Estimates, from a fitted model

Columns: ML-estimated bulk modulus B [GPa]; ML-estimated isotropic shear modulus [GPa]; ML-estimated T_m [K]
Yb0.85Tb0.15C0.967 = 96, 44, 1876
Cd₂Ag = 63, 21, 700
SnWS4 = 38.3, 23, 1106
CuTiO3 = 90, 51, 1680
Fe₂Sr₄N = 27.6, 10, 914
Os₄YSi₁₂ = 189, 110, 1873
Ba2VTaO6 = 158, 90, 2508
RhNa₂C₃ = 45.3, 23, 1134